Estimates for ideal, clean interfaces

Q: What does surrogate r²SCAN+rVV10 give for ScPt(111) (Pm-3m) grown on MoO2(10-1) (P21/c)?
A: The work of separation is 2.37 J/m².

Q: What does surrogate r²SCAN+rVV10 give for I4/mcm Ir3Si(110) on Pnma SrCaGe(001) (remark: this method failed a lab check: work of separation)?
A: The work of separation is 3.1 J/m².

Task: estimate the surrogate r²SCAN+rVV10 result for LuMg(110) (Pm-3m) grown on GaGeTe(0001) (R-3m) (remark: this method failed a lab check: work of separation).
Answer: work of separation 0.99 J/m²

Q: What does surrogate r²SCAN+rVV10 give for GaN(10-10) (P63mc) grown on LaAsTe(101) (Pnma)?
A: The work of separation is 0.69 J/m².

Task: estimate the surrogate r²SCAN+rVV10 result for BaTiSi3O9(0001) (P-6c2) grown on MgPSe3(0001) (R-3).
Answer: work of separation 0.34 J/m²

Task: estimate the surrogate r²SCAN+rVV10 result for NiSi2(110) (Fm-3m) grown on PtGe2(010) (Pnnm).
Answer: work of separation 1.89 J/m²

Task: estimate the surrogate r²SCAN+rVV10 result for W(110) (Pm-3n) grown on InGaAs2(100) (P-4m2) [zincblende (110)] (remark: this method failed a lab check: work of separation).
Answer: work of separation 2.89 J/m²

Q: What does surrogate r²SCAN+rVV10 give for C2/c Cu6Sn5(100) on F-43m ZnSe(110) (remark: this method failed a lab check: work of separation)?
A: The work of separation is 0.67 J/m².

Q: What does surrogate r²SCAN+rVV10 give for BaPd(010) (Cmcm) grown on MgTe2(100) (Pa-3) (remark: this method failed a lab check: work of separation)?
A: The work of separation is 1.6 J/m².

Task: estimate the surrogate r²SCAN+rVV10 result for TlBr(100) (Pm-3m) grown on RbF(100) (Fm-3m).
Answer: work of separation 0.26 J/m²

Task: estimate the surrogate r²SCAN+rVV10 result for ErAs(100) (Fm-3m) grown on TiSb2(110) (I4/mcm).
Answer: work of separation 1.07 J/m²

Task: estimate the surrogate r²SCAN+rVV10 result for VIr3(110) (Pm-3m) grown on Ni2Ge(100) (Pnma).
Answer: work of separation 4.55 J/m²

Task: estimate the surrogate r²SCAN+rVV10 result for C2/c Cu6Sn5(001) on Im-3m Nb(110).
Answer: work of separation 3.13 J/m²

Q: What does surrogate r²SCAN+rVV10 give for BaTe3(001) (P-421m) grown on NaInS2(10-14) (R-3m)?
A: The work of separation is 0.25 J/m².

Q: What does surrogate r²SCAN+rVV10 give for Pm-3n Nb3Au(100) on Fm-3m Au(100)?
A: The work of separation is 3.7 J/m².

Task: estimate the surrogate r²SCAN+rVV10 result for MoO2(100) (P42/mnm) grown on Ti3Al(10-10) (P63/mmc).
Answer: work of separation 4.42 J/m²